Q: What does ML-r²SCAN give for the ScRu/Si(111) interface, with Mo segregated at the interface?
A: The interface energy is -0.47 J/m².

Task: estimate the ML-r²SCAN result for the HfSn/AlGaAs2(001) interface.
Answer: interface energy 0.34 J/m²

Q: What does ML-r²SCAN give for the VNi2Ga/F-terminated diamond(111) interface?
A: The interface energy is -3.88 J/m².

Q: What does ML-r²SCAN give for the ZrPd3/ZnS(001) interface?
A: The interface energy is 0.96 J/m².

Q: What does ML-r²SCAN give for the Hf/4H-SiC(000-1) interface?
A: The interface energy is -0.47 J/m².

Task: estimate the ML-r²SCAN result for the HfGa3/SiGe(110) interface.
Answer: interface energy 1.01 J/m²

Q: What does ML-r²SCAN give for TiSe on O-terminated diamond(001)?
A: The interface energy is -4.66 J/m².

Q: What does ML-r²SCAN give for the Re3B/InAlP2(110) interface?
A: The interface energy is 1.67 J/m².

Task: estimate the ML-r²SCAN result for the YAg/4H-SiC(0001) interface.
Answer: interface energy 1.28 J/m²

Q: What does ML-r²SCAN give for the Ni2Ga3/InGaP2(110) interface?
A: The interface energy is 1.01 J/m².

Q: What does ML-r²SCAN give for TiOs on Ge(001)?
A: The interface energy is 1.30 J/m².

Q: What does ML-r²SCAN give for the NbNi3/AlN(000-1) interface?
A: The interface energy is 2.45 J/m².